| compound | symmetry | method | result |
|---|---|---|---|
| ZnTaNbO6 | P-31c | ML-r2SCAN+U | highest LO phonon frequency at Γ 800 cm-1 |
| Sr2Mg2As3 | C2/m | ML-r2SCAN meta-GGA | speed of sound (transverse waves) 2.89 km s⁻¹ |